{"compound": "NiZn₈Sc₃Y", "space_group": "I4/mmm", "method": "ML-r2SCAN, quasi-harmonic to first order", "average linear CTE at 300 K (r2SCAN) [10⁻⁶/K]": 15.5}
{"compound": "Hf2CoP", "space_group": "P21/m", "method": "ML-r²SCAN", "formation enthalpy [eV per atom]": -0.92}
{"compound": "Ir₂SnNa₂S₆", "space_group": "P1̄", "method": "ML-r²SCAN", "remark": "without LO-TO splitting", "ω_max(Γ) [cm^-1]": 357}
{"compound": "Ga₂Ti₅Si", "space_group": "P3̄m1", "method": "ML-r²SCAN", "estimated bandgap [eV]": 0.00}
{"compound": "monolayer ZrS2 on As(0001)", "method": "ML-r2SCAN+rVV10", "work per unit area to rigidly separate the interface [J/m2]": 0.31}
{"compound": "Si-Y-O-N glass (cation ratio Si:Y = 89:11, N/(N+O) = 0.37)", "method": "ML-r²SCAN", "remark": "a learned potential made the glass", "static dielectric constant ε_0": 7.05}
{"compound": "GaLiGe₂Se₆(010) surface", "space_group": "Cc", "method": "an ML model of the study of adsorption in HSE06+D4 (starting from r2SCAN+rVV10's structures)", "sulfur adsorption energy E_ads at the HSE06-D4 level [eV]": 0.15}
{"compound": "amorphous Hf49W31La20 oxynitride with 44% N", "method": "ML-r2SCAN with HSE06's shift", "remark": "a learned potential made the glass; this method failed a lab check", "estimated Tauc gap energy E_T [eV]": 3.19}
{"compound": "Sn₁₀FeMnSe₆S₆", "space_group": "P1̄", "method": "ML-r2SCAN+rVV10", "formation enthalpy [eV per atom]": -0.46}
{"compound": "single-layer SnS₂ contacted by HfTe₂", "method": "ML-r2SCAN+rVV10", "work per unit area to rigidly separate the interface [J/m2]": 0.21}
{"compound": "MnCl₄", "space_group": "C2/c", "method": "ML-r2SCAN+U+rVV10", "estimated bandgap [eV]": 0.63}
{"compound": "Fm-3m LaS(100) on F-43m BeTe(110)", "method": "ML-r2SCAN+rVV10 with HSE06 band edges", "remark": "this method failed a lab check", "Schottky barrier to the conduction band [eV]": 0.87}
{"compound": "HfB2 on ZnS(001)", "method": "ML-r2SCAN with HSE06 band edges", "remark": "this method failed a lab check", "Schottky barrier to the conduction band [eV]": 0.91}
{"compound": "Ti2TaO6", "space_group": "P-421m", "system": "(100) surface", "method": "an ML model of the study of adsorption in HSE06 (starting from r2SCAN's structures)", "OH adsorption energy (HSE06) [eV]": -0.89}
{"compound": "TaB₂(101̄1)/VFeSb(100) interface", "method": "ML-r2SCAN+rVV10", "remark": "this method failed a lab check", "work of interfacial separation [J/m2]": 2.76}
{"compound": "SnZnSrSe₄", "space_group": "Pnnm", "system": "point defect Sr_Zn", "method": "ML-HSE06", "remark": "further charges may be stable", "(0/+) donor level above the valence band [eV]": 0.21}